Estimates for ideal, clean interfaces

LuPd(110) [Pm-3m]/SiO2(001) [I-42d] was studied in surrogate r2SCAN+rVV10 (remark: this method failed a lab check: work of separation), where its ideal work of separation (W_sep) equals 2.76 J m-2. Ni2Si(100) [Pnma]/LuPd(100) [Pm-3m] was studied in surrogate r2SCAN+rVV10, where its ideal work of separation (W_sep) equals 4.2 J m-2. NdSe(100) [Fm-3m]/Co(111) [Fm-3m] was studied in surrogate r2SCAN+rVV10, where its ideal work of separation (W_sep) equals 2.17 J m-2. a film of Os(0001) on TiSi-terminated Ti5Si3(0001) was studied in surrogate r2SCAN+rVV10 (remark: this method has passed no lab check, and failed one on pairs that react), where its separation work equals 5.28 J m-2. Within surrogate r2SCAN+rVV10, TiSe2(0001) [P-3m1]/YH2(111) [Fm-3m] is found to have an ideal work of separation (W_sep) of 2.06 J m-2. Within surrogate r2SCAN+rVV10, RhTe(10-10) [P6_3/mmc]/V3Sb(110) [Pm-3n] is found to have an ideal work of separation (W_sep) of 3.87 J m-2. Fm-3m SrF2(110) on Ibam SiS2(010) was studied in surrogate r2SCAN+rVV10, where its ideal work of separation (W_sep) equals 0.22 J m-2. Cs2O(0001) [R-3m]/SrF2(111) [Fm-3m] was studied in surrogate r2SCAN+rVV10, where its ideal work of separation (W_sep) equals 0.22 J m-2. Sc3InN(111) [Pm-3m]/NbIr(101) [P4/mmm] was studied in surrogate r2SCAN+rVV10, where its ideal work of separation (W_sep) equals 3.63 J m-2. SiTe2(0001) [P-3m1]/V2C(010) [Pbcn] was studied in surrogate r2SCAN+rVV10, where its ideal work of separation (W_sep) equals 2.62 J m-2. Within surrogate r2SCAN+rVV10, ScSe(100) [Fm-3m]/PtSb(10-10) [P6_3/mmc] is found to have an ideal work of separation (W_sep) of 1.13 J m-2. P63/m Nb3Te4(10-10) on F-43m InAs(110) was studied in surrogate r2SCAN+rVV10 (remark: this method failed a lab check: work of separation), where its ideal work of separation (W_sep) equals 0.88 J m-2.